Machine-learning estimates, not calculations

| Compound | Method | Remark | Ideal work of separation [J m⁻²] |
|---|---|---|---|
| interface between Zn(0001) and scheelite-structured BaWO4(001) | ML-estimated r²SCAN+rVV10 | this method failed a lab check: a work of adhesion's change between two substrates | 0.34 |
| hexagonal Cr2AlC(0001) on tetragonal Pb2ZrTiO6(110) [perovskite (100)] | ML-estimated r²SCAN+rVV10 | this method failed a lab check: work of separation | 1.94 |
| cubic Mo3Si(110) on orthorhombic Ag2SO4(011) | ML-estimated r²SCAN+rVV10 | this method failed a lab check: work of separation | 2.57 |
| orthorhombic MgSiN2(010) on monoclinic Bi2O3(010) | ML-estimated r²SCAN+rVV10 | - | 0.85 |
| trigonal Co2AlSi2(01-11) on hexagonal Er(0001) | ML-estimated r²SCAN+rVV10 | - | 3.41 |
| Cmcm ZrSi(010) on F-43m AlP(110) | ML-estimated r²SCAN+rVV10 | this method failed a lab check: work of separation | 1.34 |
| orthorhombic Ag3Sn(001) on cubic Rh(111) | ML-estimated r²SCAN+rVV10 | - | 3.09 |
| cubic TaN(100) on tetragonal TlInTe2(211) | ML-estimated r²SCAN+rVV10 | this method failed a lab check: work of separation | 1 |
| trigonal Ni2In3(10-10) on rhombohedral RbPrSe2(0001) | ML-estimated r²SCAN+rVV10 | this method failed a lab check: work of separation | 0.5 |
| monoclinic Ir4Si5(001) on cubic MgAg(111) | ML-estimated r²SCAN+rVV10 | - | 2.4 |
| hexagonal AuSn(10-11) on rhombohedral BaTiF6(11-20) | ML-estimated r²SCAN+rVV10 | this method failed a lab check: work of separation | 0.32 |
| hexagonal YSi2(10-11) on orthorhombic Mo2C(010) | ML-estimated r²SCAN+rVV10 | - | 3.41 |